Rough figures, taken from calculations and perturbed at random

HfO2 [Pca21], Y occupying one Hf site and one F atom in place of a host O atom side by side
functional: approximate HSE06
energy gain upon F_O(+1) + Y_Hf(0) → F_O–Y_Hf(+1): 0.05 eV

3C-SiC, substitutional boron on the carbon sublattice paired with a silicon vacancy
functional: approximate HSE06
remark: B_C–v_Si(0) can rearrange into a lower defect; v_Si can rearrange into a lower defect
binding energy in the neutral charge state: 1.66 eV